Estimated by a model fitted to DFT

When C2/m Pt3Si(110) on P6/mmm BaAg5(11-21) is calculated with surrogate r2SCAN+rVV10, the work of separation is 2.44 J m⁻².